{"formula": "crystalline Mo3WN4 on an a-HfO2 substrate, interfacial oxygen 4.5 nm⁻²", "xc": "ML-r2SCAN meta-GGA", "remark": "a learned potential made the glass; this method failed a lab check", "EWF [eV]": 5.0}
{"formula": "Y3Ga on an a-ZrO2 substrate", "xc": "ML-r2SCAN meta-GGA", "remark": "a learned potential made the glass; this method failed a lab check", "EWF [eV]": 3.6}
{"formula": "crystalline IrMo on an a-ZrO2 substrate", "xc": "ML-r2SCAN meta-GGA", "remark": "a learned potential made the glass; this method failed a lab check", "EWF [eV]": 4.4}
{"formula": "IrSc on an a-ZrO2 substrate", "xc": "ML-r2SCAN meta-GGA", "remark": "a learned potential made the glass; this method failed a lab check", "EWF [eV]": 3.7}
{"formula": "BiCu on an a-Al2O3 substrate", "xc": "ML-r2SCAN meta-GGA", "remark": "a learned potential made the glass; this method failed a lab check", "EWF [eV]": 4.4}
{"formula": "crystalline Zr3AlN4 on an a-Al2O3 substrate", "xc": "ML-r2SCAN meta-GGA", "remark": "a learned potential made the glass; this method failed a lab check", "EWF [eV]": 4.0}
{"formula": "V3Cr on an a-HfO2 substrate", "xc": "ML-r2SCAN meta-GGA", "remark": "a learned potential made the glass; this method failed a lab check", "EWF [eV]": 3.8}
{"formula": "crystalline Mo3NbN4 on amorphous Al2O3", "xc": "ML-r2SCAN meta-GGA", "remark": "a learned potential made the glass; this method failed a lab check", "EWF [eV]": 3.6}